Estimated by a model fitted to DFT

Calculations on Ca(111) deposited on PbF<sub>2</sub>(111) with ML-estimated r2SCAN+rVV10 (remark: this method failed a lab check: a work of adhesion's change between two substrates) yield an interfacial cleavage energy of 1.1 J/m². Calculations on Hf<sub>5</sub>Te<sub>4</sub>(110) [I4/m] grown on As(0001) [R-3m] with ML-estimated r2SCAN+rVV10 yield a work of separation (WoS) of 0.7 J/m². Calculations on Pa-3 PdAs2(110) on I4/mmm In(101) with ML-estimated r2SCAN+rVV10 yield a work of separation (WoS) of 1.3 J/m². Calculations on Be(0001) [P6<sub>3</sub>/mmc] grown on Se(10-10) [P3<sub>1</sub>21] with ML-estimated r2SCAN+rVV10 (remark: this method failed a lab check: work of separation) yield a work of separation (WoS) of 1.3 J/m². With ML-estimated r2SCAN+rVV10, we obtain for RuAl(110) [Pm-3m] grown on Ta<sub>2</sub>C(01-11) [P-3m1] a work of separation (WoS) of 4.4 J/m². With ML-estimated r2SCAN+rVV10, we obtain for AgMg(110) on TiSi2(010) (C49 structure) (remark: this method has passed no lab check, and failed one on pairs that react) an interfacial cleavage energy of 2.1 J/m². Calculations on R-3m HgIn(11-20) on C2/m Ni3Sn4(100) with ML-estimated r2SCAN+rVV10 yield a work of separation (WoS) of 2.1 J/m². Calculations on Ba<sub>3</sub>Nb<sub>2</sub>O<sub>8</sub>(0001) [R-3m] grown on 4H SiC(10-10) with ML-estimated r2SCAN+rVV10 yield a work of separation (WoS) of 1.3 J/m².